Machine-learning estimates, not calculations

| Crystal | Theory | Remark | Interfacial work of separation [J/m^2] |
|---|---|---|---|
| cubic LaMg(100)/hexagonal Ta2AlC(0001) interface | ML-r2SCAN+rVV10 | - | 2.87 |
| rhombohedral Ca2PI(0001)/hexagonal BN(0001) interface | ML-r2SCAN+rVV10 | - | 0.18 |
| orthorhombic CaB2O4(001)/trigonal CaMg2Bi2(0001) interface | ML-r2SCAN+rVV10 | - | 0.57 |
| hcp Er(10-10)/tetragonal TaAs(103) interface | ML-r2SCAN+rVV10 | - | 2.91 |
| α-Pt2Si(101)/cubic CuBr(111)A interface | ML-r2SCAN+rVV10 | this method failed a lab check: work of separation | 1.29 |
| α-Ga(100)/trigonal TiS2(0001) interface | ML-r2SCAN+rVV10 | this method failed a lab check: work of separation | 0.71 |
| rock-salt KF(100)/orthorhombic Sn2S3(001) interface | ML-r2SCAN+rVV10 | - | 0.19 |
| Cmcm BaZnOS(110) on Pa-3 MgSe2(110) | ML-r2SCAN+rVV10 | - | 1.45 |
| trigonal Rb2PtC2(10-10)/orthorhombic antiperovskite Ba3GeO(010) interface | ML-r2SCAN+rVV10 | - | 0.56 |
| P63/mmc Ru(10-10) on Fdd2 Au2O3(110) | ML-r2SCAN+rVV10 | this method failed a lab check: work of separation | 4.08 |
| P42/mnm MoO2(001) on Pm-3n Mo3Ga(100) | ML-r2SCAN+rVV10 | - | 3.37 |
| rock-salt TbTe(100)/cubic LaCd(100) interface | ML-r2SCAN+rVV10 | - | 1.31 |
| tetragonal MoO2(100)/zinc-blende BeTe(110) interface | ML-r2SCAN+rVV10 | this method failed a lab check: work of separation | 0.81 |
| cubic Cu3Au(111)/fluorite-type PtIn2(111) interface | ML-r2SCAN+rVV10 | - | 1.95 |
| monoclinic LuNbO4(010)/cubic Sc4C3(100) interface | ML-r2SCAN+rVV10 | - | 1.84 |
| Pnma Ni3B(010) on Im-3m Na(110) | ML-r2SCAN+rVV10 | - | 1.72 |